Formula & Symmetry & System & Method & Remark & Result \\
\hline
SrNb4S4 (110) & I4/mcm & - & ML-r²SCAN & - & electron work function 2.65 eV \\
CoSi2 on 3C-SiC(110) & - & - & ML-r2SCAN with HSE06 band edges & this method failed a lab check & n-SBH 0.55 eV \\
kesterite-type Cu2ZnGeTe4 & - & Al_{Zn}, growth conditions giving the lowest defect formation energy & ML-r2SCAN+rVV10 with HSE06 band edges & further charges may be stable & energy of defect formation with the Fermi level at the gap centre 0.36 eV \\
amorphous 30.7Y2O3–41.8SiO2–27.5TiO2 (mol%) & - & - & an ML model of a learned potential & - & ρ 4.15 g/cm^3 \\
Y8Sc18SnN27 (0001) & P-3m1 & - & ML-r²SCAN & - & E_surf 1.37 J/m² \\
CdTaO2N (110) & Pmc2_1 & - & ML-r2SCAN+rVV10 & - & IP 5.94 eV \\
Ca3P4 & Fdd2 & V_{P} & ML-DD-RSH-CAM & further charges may be stable & ε(1+/0) − Ev 1.40 eV \\
ScPt/β-Ga2O3(-201) stack & - & - & ML-r²SCAN & - & γ_int -3.09 J/m² \\
Y3Au4Ga2 & C2/m & - & ML-r²SCAN & - & bulk modulus K 98 GPa \\
amorphous 71TiO2–15.5Nb2O5–13.5La2O3 (mol%) & - & - & ML-r2SCAN+rVV10 & a learned potential made the glass & elastic modulus 100 GPa \\
amorphous 62Al2O3–38Ta2O5 (mol%) & - & - & ML-r2SCAN with HSE06's shift & a learned potential made the glass; this method failed a lab check & predicted Tauc gap 4.95 eV \\
zinc(10-10)/1L lead iodide & - & - & ML-r2SCAN+rVV10 with HSE06 band edges & this method failed a lab check & n-SBH 0.01 eV \\
strontium stannate/bismuth scandate interface (substrate: NaSbO3(001)) & - & - & an ML model of a dielectric-dependent hybrid+SOC & this method failed a lab check & VBM of SrSnO3 relative to BiScO3 -1.71 eV \\
cesium bromide (110) (Pm-3m) on top of lead selenide (100) (Fm-3m) & - & - & ML-r2SCAN+rVV10 & this method failed a lab check & work of interfacial separation 0.32 J/m² \\
Sc3Pd2 & P4/mbm & - & ML-r²SCAN & - & heat of formation -0.70 eV atom⁻¹ \\
TaNbW2 & F-43m & - & ML-r²SCAN & - & bulk modulus K 250 GPa \\
KCuP2S6 & I4/mcm & - & ML-r²SCAN & - & bulk modulus K 15.0 GPa \\
amorphous As79Ga21 oxide & - & - & ML-r2SCAN+rVV10 & a learned potential made the glass & ρ 4.12 g/cm^3 \\
K4Na2Nb3Cu3Se12 & P-1 & - & ML-TASK & - & predicted Eg 2.04 eV \\
BaSn2O5 (010) & Cmc2_1 & - & ML-RPBE & - & adsorption energy of atomic sulfur at the GGA-RPBE level 0.57 eV \\
YZn4Ge2 & P4/nbm & (111) surface & ML-r²SCAN & - & E_surf 0.80 J/m² \\
amorphous As43Si14Se23Te20 & - & - & ML-r2SCAN+D3 & a learned potential made the glass & ΔE_form -0.02 eV atom⁻¹ \\
titanium carbide (001) with an iridium(111) overlayer & - & - & ML-r2SCAN+rVV10 & this method failed a lab check & work of separation (WoS) 3.60 J/m² \\
TlNpF5 & Immm & - & ML-r²SCAN & - & hole effective mass mp* 29.8 m0 \\
Ta3Zn3CoNi3Pt2 (201) & P1 & - & an ML model of the study of adsorption in HSE06+D4 (starting from r2SCAN's structures) & - & O* adsorption energy ΔE_ads (hybrid DFT, HSE06+D4) -1.83 eV \\
Ge2Si & P-42m & - & ML-r2SCANh & - & predicted Eg 1.12 eV \\
Cs(N2S3)(NS3) & P1 & - & ML-HSE06 & - & predicted Eg 2.75 eV \\
Rh5P4Sb (110) & I4/mmm & - & ML-r²SCAN & - & electron work function 4.84 eV \\
Td-MoTe2/1L WSi2N4 & - & - & ML-r2SCAN+rVV10 with HSE06 band edges & this method failed a lab check & n-SBH 1.68 eV \\
WSi-terminated pentatungsten trisilicide (110) with a cerium(111) overlayer & - & - & ML-r2SCAN+rVV10 & this method failed a lab check & work of separation (WoS) 3.64 J/m² \\
Ta5VMo6 & Immm & - & ML-r²SCAN & - & bulk modulus K 239 GPa \\
amorphous Ti50Al43Ge7 oxide & - & - & ML-r²SCAN & a learned potential made the glass & static relative permittivity εr 16.9 \\